Re(0001) deposited on MgGa2O4(001) was studied in ML-r2SCAN+rVV10 with HSE06 band edges, where its ΦBn equals 1.51 eV.
Ru(0001) deposited on YF3(010) was studied in ML-r2SCAN+rVV10 with HSE06 band edges, where its ΦBn equals 3.81 eV.
Within ML-r2SCAN+rVV10 with HSE06 band edges, Al(111) on Sc2Si2O7(111) (thortveitite structure) is found to have a ΦBn of 1.59 eV.
Within ML-r2SCAN+rVV10 with HSE06 band edges, RuAl(110) deposited on Si-terminated La2SiO5(010) is found to have a ΦBn of 2.21 eV.
Pt(111) deposited on Sr2TiO4(001) was studied in ML-r2SCAN+rVV10 with HSE06 band edges, where its ΦBn equals 1.41 eV.
K(110) deposited on LaPO4(001) was studied in ML-r2SCAN+rVV10 with HSE06 band edges, where its ΦBn equals 1.69 eV.
Within ML-r2SCAN+rVV10 with HSE06 band edges, Ag(111) deposited on rutile-structured GeO2(100) is found to have a ΦBn of -0.31 eV.
Within ML-r2SCAN+rVV10 with HSE06 band edges, Na(110) deposited on SnO2(100) is found to have a ΦBn of -0.74 eV.
Fe(110) deposited on MgAl2O4(001) was studied in ML-r2SCAN+rVV10 with HSE06 band edges, where its ΦBn equals 3.01 eV.
Cd(0001) on BN(110) (zinc blende structure) was studied in ML-r2SCAN+rVV10 with HSE06 band edges, where its ΦBn equals 1.84 eV.
Rh(111) deposited on baddeleyite-structured ZrO2(−111) was studied in ML-r2SCAN+rVV10 with HSE06 band edges, where its ΦBn equals 2.03 eV.
Within ML-r2SCAN+rVV10 with HSE06 band edges, Pb(111) on Mg2SiO4(100) (olivine structure) is found to have a ΦBn of 3.43 eV.
Within ML-r2SCAN+rVV10 with HSE06 band edges, Sb(0001) deposited on SnO2(101) is found to have a ΦBn of -0.22 eV.
Cr(110) deposited on β-silicon nitride-structured Si3N4(0001) was studied in ML-r2SCAN+rVV10 with HSE06 band edges, where its ΦBn equals 3.53 eV.
Pd(111) deposited on CaWO4(112) was studied in ML-r2SCAN+rVV10 with HSE06 band edges, where its ΦBn equals 2.00 eV.
Within ML-r2SCAN+rVV10 with HSE06 band edges, Pt3Sn(111) deposited on LaScO3(100) is found to have a ΦBn of 3.02 eV.
Within ML-r2SCAN+rVV10 with HSE06 band edges, Pb(001) deposited on CdF2(110) is found to have a ΦBn of 0.54 eV.
Within ML-r2SCAN+rVV10 with HSE06 band edges, K(110) deposited on tetragonal zirconia-structured ZrO2(101) is found to have a ΦBn of 0.39 eV.
Hf(0001) deposited on PbWO4(101) was studied in ML-r2SCAN+rVV10 with HSE06 band edges, where its ΦBn equals 1.21 eV.
Pt3Sn(111) on HfO2(−111) (baddeleyite structure) was studied in ML-r2SCAN+rVV10 with HSE06 band edges, where its ΦBn equals 2.50 eV.
Pd(111) deposited on LaInO3(100) was studied in ML-r2SCAN+rVV10 with HSE06 band edges, where its ΦBn equals 2.06 eV.
Cu(001) deposited on corundum-structured Ga2O3(11−20) was studied in ML-r2SCAN+rVV10 with HSE06 band edges, where its ΦBn equals 0.77 eV.
Within ML-r2SCAN+rVV10 with HSE06 band edges, Ce(001) deposited on LiGaO2(100) is found to have a ΦBn of 0.63 eV.
Within ML-r2SCAN+rVV10 with HSE06 band edges, Ni(001) deposited on WO3(001) is found to have a ΦBn of 0.21 eV.
Within ML-r2SCAN+rVV10 with HSE06 band edges, AgMg(110) deposited on LaAlO3(10−10) is found to have a ΦBn of 1.28 eV.
Within ML-r2SCAN+rVV10 with HSE06 band edges, Cu(111) deposited on LiCl(110) is found to have a ΦBn of 3.91 eV.
Ru(0001) deposited on ThO2(110) was studied in ML-r2SCAN+rVV10 with HSE06 band edges, where its ΦBn equals 3.11 eV.
Pd(001) on GaPO4(01−12) (berlinite structure) was studied in ML-r2SCAN+rVV10 with HSE06 band edges, where its ΦBn equals 2.80 eV.
Ni(001) on PbF2(111) (fluorite structure) was studied in ML-r2SCAN+rVV10 with HSE06 band edges, where its ΦBn equals 2.37 eV.
Ir(001) deposited on corundum-structured Ga2O3(0001) was studied in ML-r2SCAN+rVV10 with HSE06 band edges, where its ΦBn equals 1.94 eV.
Pt3Sn(111) deposited on LiF(110) was studied in ML-r2SCAN+rVV10 with HSE06 band edges, where its ΦBn equals 6.30 eV.
Rh(111) on BaWO4(101) (scheelite structure) was studied in ML-r2SCAN+rVV10 with HSE06 band edges, where its ΦBn equals 2.74 eV.